# Values estimated by a neural network for possibly hypothetical materials (not first-principles results)

hexagonal niobium nitride (10-10) on monoclinic hafnium triselenide (101); ML-r2SCAN+rVV10 with HSE06 band edges (remark: this method failed a lab check); n-type Schottky barrier height 0.81 eV
hexagonal ruthenium(10-10) on ReO3-type uranium trioxide (110); ML-r2SCAN+rVV10 with HSE06 band edges (remark: this method failed a lab check); n-type Schottky barrier height 0.36 eV
β-Co(111) on half-Heusler ThNiSn(100); ML-r2SCAN+rVV10 with HSE06 band edges (remark: this method failed a lab check); n-type Schottky barrier height 0.00 eV
Pnma TiSi(110) on R-3m KSmS2(10-14); ML-r2SCAN+rVV10 with HSE06 band edges (remark: this method failed a lab check; 4f levels left out); n-type Schottky barrier height 0.80 eV
delafossite PtCoO2(0001) on rhombohedral Sb2TeSe2(0001); ML-r2SCAN+rVV10 with HSE06 band edges (remark: this method failed a lab check); n-type Schottky barrier height -0.13 eV
Pm-3m YMg(100) on F-43m AlSb(100); ML-r2SCAN+rVV10 with HSE06 band edges (remark: this method failed a lab check); n-type Schottky barrier height 0.79 eV
hexagonal tantalum disilicide (0001) on wurtz-stannite Cu2MgSiSe4(010); ML-r2SCAN+rVV10 with HSE06 band edges (remark: this method failed a lab check); n-type Schottky barrier height 0.97 eV
rutile-type ruthenium dioxide (101) on cubic lithium telluride (110); ML-r2SCAN+rVV10 with HSE06 band edges (remark: this method failed a lab check); n-type Schottky barrier height 2.26 eV
bcc chromium(100) on cubic thorium dioxide (111); ML-r2SCAN+rVV10 with HSE06 band edges (remark: this method failed a lab check); n-type Schottky barrier height 1.60 eV
Im-3m Fe(100) on Fddd RuGa2(111); ML-r2SCAN+rVV10 with HSE06 band edges (remark: this method failed a lab check); n-type Schottky barrier height 0.78 eV
tetragonal tantalum dioxide (100) on rhombohedral NaRhO2(0001); ML-r2SCAN+rVV10 with HSE06 band edges (remark: this method failed a lab check); n-type Schottky barrier height 2.18 eV
B1 lanthanum bismuthide (100) on tetragonal Zr3GeO8(001); ML-r2SCAN+rVV10 with HSE06 band edges (remark: this method failed a lab check); n-type Schottky barrier height 1.16 eV